1. amorphous Y83B13Si4: ML-r2SCAN (remark: a learned potential made the glass) mass density ρm 4.43 g cm⁻³
2. Eu2CuAl3 (space group P6/mmm): ML-r2SCAN plasma frequency ωp 3.00 eV